Neural-network predictions (not simulated directly)

Compound; Symmetry; Method; Result
BaMg3AlCo2Ir2; No. 63; ML-r²SCAN; resistivity times mean free path along worst axis 61 ×10⁻¹⁶ Ω m²
Sr3RuO6; P21/c; ML-r²SCAN; spin polarisation of current 100 %
Sr3In4Ga4MoRh2; No. 82; ML-r2SCAN+rVV10; resistivity times mean free path along best axis 22.7 ×10⁻¹⁶ Ω m²
Mn4InGaP2; No. 187; ML-r²SCAN; highest plasma frequency 2.96 eV
AcRuAuAl5; No. 44; ML-r²SCAN; elastic constant (C66) 72.3 GPa
C12Li9BrClN3O4; No. 2; ML-r2SCAN+rVV10; cohesive energy 5.36 eV/atom
LaPd4Ag2; No. 59; ML-r²SCAN; interband ε2 (3 eV) 12.7
CdPdF4; No. 70; ML-r2SCAN + SOC; valence spin splitting 0.00 meV